# Estimates from a network trained on simulations (not simulated directly)

At the ML-r²SCAN level, CaSc(AlO<sub>3</sub>)<sub>2</sub> [#148] (remark: without LO-TO splitting) shows a highest optical phonon frequency at Γ of 714 cm-1.